Machine-learning estimates, not calculations

* Cmcm Nb2B3(010) on I4/m Ga2Te5(101): ML-predicted r²SCAN+rVV10 (remark: this method failed a lab check: work of separation) work of separation 2.7 J/m²
* Fm-3m Al(100) on I41md NbP(001): ML-predicted r²SCAN+rVV10 work of separation 3.6 J/m²
* fcc Pt(100)/hexagonal TaB2(10-12): ML-predicted r²SCAN+rVV10 work of separation 5.26 J/m²
* P6/mmm BaAg5(10-10) on Fm-3m Cu(111): ML-predicted r²SCAN+rVV10 work of separation 2.17 J/m²
* B2 VTc(110)/hexagonal Cd(10-11): ML-predicted r²SCAN+rVV10 work of separation 2.89 J/m²
* tetragonal Sn(100)/rhombohedral Al4C3(0001): ML-predicted r²SCAN+rVV10 (remark: this method failed a lab check: work of separation) work of separation 0.7 J/m²
* fcc Ag(100)/hexagonal InGaO3(0001): ML-predicted r²SCAN+rVV10 (remark: this method failed a lab check: work of separation) work of separation 0.9 J/m²
* hexagonal VB2(10-12)/orthorhombic ZnSb(001): ML-predicted r²SCAN+rVV10 (remark: this method failed a lab check: work of separation) work of separation 2.14 J/m²
* C2/m TaTe2(20-1) on P-6m2 LiPd(0001): ML-predicted r²SCAN+rVV10 work of separation 1.63 J/m²
* tetragonal Ba3SiO5(110)/skutterudite CoSb3(110): ML-predicted r²SCAN+rVV10 work of separation 1.24 J/m²
* orthorhombic ZrTe5(010)/bcc Nb(111): ML-predicted r²SCAN+rVV10 work of separation 2.16 J/m²
* RhSi(001) (FeSi structure)–CuAu(101) interface: ML-predicted r²SCAN+rVV10 (remark: this method has passed no lab check, and failed one on pairs that react) work of separation 2.52 J/m²
* rhombohedral CuRhO2(10-14)/tetragonal MgF2(100): ML-predicted r²SCAN+rVV10 work of separation 1.13 J/m²
* tetragonal Mo5Ge3(100)/sillenite Bi12GeO20(100): ML-predicted r²SCAN+rVV10 (remark: this method failed a lab check: work of separation) work of separation 1.67 J/m²
* Ti-terminated Ti2AlN(0001) (211 MAX structure)–Ni(111) interface: ML-predicted r²SCAN+rVV10 (remark: this method has passed no lab check, and failed one on pairs that react) work of separation 5.64 J/m²
* Pb(001) on Ta-ended Ta2AlC(0001) (211 MAX structure): ML-predicted r²SCAN+rVV10 (remark: this method has passed no lab check, and failed one on pairs that react) work of separation 2.55 J/m²
* tetragonal Zr2Si(001)/tetragonal HgCdTe2(001) [zincblende (100)]: ML-predicted r²SCAN+rVV10 (remark: this method failed a lab check: work of separation) work of separation 2.19 J/m²
* hexagonal YGa2(0001)/anti-ThCr2Si2-type Gd2BiO2(101): ML-predicted r²SCAN+rVV10 work of separation 2.28 J/m²
* orthorhombic Nb2C(201)/hexagonal Sm(0001): ML-predicted r²SCAN+rVV10 work of separation 3.27 J/m²
* tetragonal LiOH(001)/cubic BaO(100): ML-predicted r²SCAN+rVV10 work of separation 0.66 J/m²
* bcc W(110)/C15 ZrW2(110): ML-predicted r²SCAN+rVV10 work of separation 5.47 J/m²
* P213 PdGa(110) on Fm-3m Al(111): ML-predicted r²SCAN+rVV10 work of separation 2.76 J/m²
* P6/mmm TaB2(0001) on P6/mmm LaGa2(0001): ML-predicted r²SCAN+rVV10 work of separation 3.92 J/m²
* tetragonal Nb5Ge3(110)/cubic CdSe(110): ML-predicted r²SCAN+rVV10 (remark: this method failed a lab check: work of separation) work of separation 1.99 J/m²